What's the ML-estimated elastic constant C33 of CsB3? It's 132 GPa.